Approximate values from a learned model for real and hypothetical materials (not calculations)

| Formula | Space group | Theory | Remark | Result |
|---|---|---|---|---|
| Na on GaN(000-1) | - | ML-DFT (r2SCAN) | - | interface energy 1.44 J/m² |
| TaNi2Ga contact to Ge(110) | - | ML-DFT (r2SCAN) | - | interface energy 0.79 J/m² |
| crystalline AuMo/a-Al2O3 stack, with 4.5 interfacial O atoms per nm² | - | ML-DFT (r2SCAN) | a learned potential made the glass | unrelaxed work of separation 1.94 J/m² |
| Si covered by a-Er0.5Y0.5O1.29N0.14 | - | ML-r2SCAN with hybrid band edges | a learned potential made the glass; this method failed a lab check; 4f levels left out | electron barrier 1.46 eV |
| melt-quenched amorphous Si–Y–O (19.8 at.% Si, 16.2 at.% Y and 64 at.% O) | - | ML-DFT (r2SCAN) | a learned potential made the glass | predicted gap with tail states 4.67 eV |
| film of Sc(0001) on GaN(10−10) (wurtzite structure) | - | ML-r2SCAN+rVV10 with HSE06 band edges | - | electron barrier 0.84 eV |
| KBa8Li7N8 | P-1 | ML-r2SCAN and r2SCAN+rVV10 | - | static permittivity 25.6 |
| La6OsI10 | P-1 | ML-hybrid DFT (HSE06) | - | predicted band gap 0.54 eV |